Machine-learning estimates, not calculations

Compound, Functional, Remark, Result
hexagonal CuAlO2(10-10) deposited on SiS2(010), estimated r2SCAN+rVV10, -, separation work 0.24 J m⁻²
ZrSi(010) deposited on LaPt2(100), estimated r2SCAN+rVV10, -, separation work 3.32 J m⁻²
Ti2GaC(0001) deposited on InSb(111)A, estimated r2SCAN+rVV10, this method failed a lab check: work of separation, separation work 3.07 J m⁻²
Ni3Si(111) deposited on Ni(100), estimated r2SCAN+rVV10, -, separation work 4.5 J m⁻²
Ni(111)/LaGaO3(010), estimated r2SCAN+rVV10, this method failed a lab check: a work of adhesion's change between two substrates, ideal work of separation (W_sep) 2.22 J m⁻²
ZnAl2S4(110) deposited on TiCoSb(110), estimated r2SCAN+rVV10, -, separation work 1.5 J m⁻²
Ir(111) deposited on ZrB2(10-11), estimated r2SCAN+rVV10, -, separation work 4.85 J m⁻²
Ru(10-10) deposited on RbN3(101), estimated r2SCAN+rVV10, this method failed a lab check: work of separation, separation work 0.78 J m⁻²
MoSi2(001) deposited on Nb3Si(100), estimated r2SCAN+rVV10, -, separation work 3.9 J m⁻²
LiGa(111) deposited on Mg4Ta2O9(0001), estimated r2SCAN+rVV10, this method failed a lab check: work of separation, separation work 1.33 J m⁻²
SmRh(111) deposited on RuAl(100), estimated r2SCAN+rVV10, -, separation work 4.52 J m⁻²
P63/mmc MoTe2(0001) on F-43m BP(111)B, estimated r2SCAN+rVV10, -, separation work 0.4 J m⁻²
P4/nmm SrTiN2(001) on F-43m AlAs(110), estimated r2SCAN+rVV10, -, separation work 0.94 J m⁻²
ZrAl3(101) deposited on TmTl(100), estimated r2SCAN+rVV10, -, separation work 2.64 J m⁻²
Sn(100) on B-ended TiB2(0001) (aluminium diboride structure), estimated r2SCAN+rVV10, "this method has passed no lab check, and failed one on pairs that react", ideal work of separation (W_sep) 2.24 J m⁻²
Mo(110)/Ti-terminated Ti5Si3(0001), estimated r2SCAN+rVV10, "this method has passed no lab check, and failed one on pairs that react", ideal work of separation (W_sep) 3.76 J m⁻²